Surrogate-model predictions

compound & symmetry & case & functional & remark & result \\
\hline
monoclinic HfO$_2$ & P2$_1$/c & substitutional Sr on the Hf site paired with substitutional Li on the Hf site & ML-estimated HSE06 & shallow levels aren't counted & (3−/5−) CTL above the VBM 2.66 eV \\
m-ZrO$_2$ & - & C interstitial defect paired with substitutional Sb on the Zr site & ML-HSE06 & shallow levels aren't counted & (5+/3+) CTL above the VBM 2.37 eV \\
α-Al$_2$O$_3$ & - & K interstitial defect paired with substitutional Zn on the Al site & ML-estimated HSE06 & shallow levels aren't counted & (2+/+) CTL above the VBM 0.26 eV \\
4H-SiC & P6$_3$mc & C-site vacancy paired with substitutional Zn on the C site & surrogate HSE06 & shallow levels aren't counted & (+/0) CTL above the VBM 1.07 eV \\
beta-Ga$_2$O$_3$ & C2/m & O interstitial paired with substitutional W on the Ga site & ML-HSE06 & shallow levels aren't counted & (3+/+) CTL above the VBM 1.48 eV \\